Estimates, from a fitted model

# ML-estimated band gap [eV]; ML-estimated low-frequency dielectric constant; ML-estimated atomic volume [Å³/atom]; ML-estimated melting point [K]
BiCl2.8F0.2 is 3.3, 24.7, 25.9, 575
SrY1.97Sc0.03Se4 is 2.3, 14.2, 27.1, 1768
CsLi5Se3 is 3.5, 8.2, 22.3, 1215
Fe1.8Ga0.2O3 is 2.3, 20.2, 10.26, 1690
Pb0.06Ba0.94Dy2O4 is 4.5, 20.4, 15.63, 2340
Na0.2Ag0.8F is 3.0, 8.2, 14.59, 751
Cs2Fe3S4 is 1.0, 11.0, 25.6, 1300
Re3Se6.3Te0.7Br7 is 1.3, 8.3, 28.2, 717
RbCd4In5S12 is 2.3, 12.9, 24.2, 1222
K0.2Cs1.8MgSi3Se8 is 2.9, 8.0, 30.0, 955
SiGeSe4 is 2.4, 9.0, 26.6, 990
Ba2As0.36Sb1.64S5 is 1.8, 21.1, 27.8, 1122
Cd0.5Zn0.1S0.5Se0.9 is 1.9, 14.8, 23.9, 882
Ag5H4HfF2 is 2.0, 16.5, 12.44, 862
NCuO2 is 2.3, 6.2, 12.45, 606
tin carbide is 1.6, 12.7, 15.80, 1450